amorphous Si45Ta28Y27 oxide by an ML model of a learned potential → density 4.63 g/cm³
amorphous Si54La28Al18 oxynitride with 37% N by an ML model of a learned potential → density 4.04 g/cm³
amorphous As68Sr22Al10 oxide by an ML model of a learned potential → density 3.80 g/cm³
amorphous Pd60Ge40 oxide by an ML model of a learned potential → density 3.90 g/cm³
a-SiAsTeSe (atomic ratio Si:As:Te:Se = 9:33:25:33) by an ML model of a learned potential → density 4.40 g/cm³
a-Mg₂₂.₆Si₁₀Al₅.₉Ti₃.₃O₅₈.₂ by an ML model of a learned potential → density 2.87 g/cm³
a-SbTeSe (atomic ratio Sb:Te:Se = 15:40:45) by an ML model of a learned potential → density 5.30 g/cm³
a-AsSbSeS (atomic ratio As:Sb:Se:S = 23:19:28:30) by an ML model of a learned potential → density 4.14 g/cm³
amorphous silicon lanthanum oxide (La/(Si+La) = 0.07) by an ML model of a learned potential → density 2.45 g/cm³
a-GaSbTe (atomic ratio Ga:Sb:Te = 28:31:41) by an ML model of a learned potential → density 5.58 g/cm³
a-Al₂₇.₅Sr₇.₇Si₅.₃O₅₉.₅ by an ML model of a learned potential → density 3.14 g/cm³
a-GeSbTeSe (atomic ratio Ge:Sb:Te:Se = 12:21:50:17) by an ML model of a learned potential → density 5.46 g/cm³
amorphous Sb37Ge7S56 by an ML model of a learned potential → density 3.95 g/cm³
a-GeSbS (atomic ratio Ge:Sb:S = 32:15:53) by an ML model of a learned potential → density 3.65 g/cm³
a-Si₁₉.₄Mg₁₃.₂Al₆.₂O₆₁.₂ by an ML model of a learned potential → density 2.55 g/cm³
a-Si₂₂.₉Ta₈.₁Al₅.₉O₃₉.₁N₂₄ by an ML model of a learned potential → density 4.05 g/cm³
a-Te₂₇.₂Mg₆.₁Y₂.₅O₆₄.₂ by an ML model of a learned potential → density 4.59 g/cm³
a-GaGeSiSe (atomic ratio Ga:Ge:Si:Se = 14:23:15:48) by an ML model of a learned potential → density 4.24 g/cm³
amorphous Mg48Al47Ta5 oxynitride with 26% N by an ML model of a learned potential → density 3.34 g/cm³
a-Mg₁₇.₉Si₁₆.₂Ta₆Al₂.₆O₃₄.₅N₂₃ by an ML model of a learned potential → density 3.94 g/cm³
a-GaSiSbSe (atomic ratio Ga:Si:Sb:Se = 9:6:19:66) by an ML model of a learned potential → density 4.68 g/cm³
a-AsS (atomic ratio As:S = 45:55) by an ML model of a learned potential → density 3.08 g/cm³
amorphous Si45Al38Y17 oxide by an ML model of a learned potential → density 2.97 g/cm³
amorphous Se20S80 by an ML model of a learned potential → density 2.42 g/cm³